Estimated by a model fitted to DFT

{"formula": "rutile SnO2", "case": "Sn-site W next to O-site S", "xc": "surrogate HSE06", "binding energy (positive if they attract) (Fermi level at the valence band's top) [eV]": -2.67}